Neural-network predictions for possibly hypothetical materials (not simulated directly)

According to ML-r2SCAN+rVV10, monolayer MoSe2 on CoSi2(110) has a rigid work of separation of 0.7 J/m².